Approximate values from a learned model for possibly hypothetical materials (not simulated directly):

[ML-r²SCAN] Nb₇Ge (I4/mmm): elastic stiffness C13 = 144 GPa
[ML-r²SCAN+rVV10] C₇H₅YO₇S (P-1): elastic stiffness C13 = 29 GPa